These calculated values have been blurred a little, so none is exact

According to approximate r2SCAN meta-GGA, Zn_i diffusion in zircon-type ZrSiO4 (I4_1/amd) (doubly positive) has an Em along [0 0 1] of 0.19 eV. According to approximate HSE06 hybrid DFT, the P_Si–Si_N center in β-silicon nitride (remark: P_Si–Si_N(-1) can rearrange into a lower defect; P_Si–Si_N(-2) can rearrange into a lower defect; P_Si–Si_N can rearrange into a lower defect) has a (−1/−2) thermodynamic transition level above the valence band edge of 4.78 eV. At the approximate HSE06 hybrid DFT level, the Sn_Ge–H_i center in zincblende SiGe (ordered alloy phase) (remark: Sn_Ge(0) can rearrange into a lower defect) shows a complex binding energy for Sn_Ge⁰ + H_i⁻¹ ⇌ (Sn_Ge–H_i)⁻¹ (isolated defects minus complex) of 0.1 eV. According to approximate HSE06 hybrid DFT, the Au_Si–S_Si center in c-silicon has a (+1/0) thermodynamic transition level above the valence band edge of 0.05 eV. According to approximate HSE06 hybrid DFT, the Al_In–N_O center in bixbyite indium(III) oxide has a complex binding energy for neutral pair from neutral constituents (isolated defects minus complex) of -0.22 eV. At the approximate HSE06 hybrid DFT level, a vacancy of Al next to a vacancy of N in wurtzite AlN (P63mc) shows a (+1/0) thermodynamic transition level above the valence band edge of 1.91 eV. At the approximate HSE06 hybrid DFT level, the F_O–Y_La center in hexagonal lanthana (P-3m1) (remark: a level of F_O(0) may be missing) shows a complex binding energy for neutral pair from neutral constituents (isolated defects minus complex) of 0.2 eV. According to approximate HSE06 hybrid DFT, the Be_Ga–N_O center in β-gallium(III) oxide (C2/m) (remark: Be_Ga–N_O(+1) is lower with its parts further apart) has a (+1/−1) thermodynamic transition level above the valence band edge of 2.45 eV.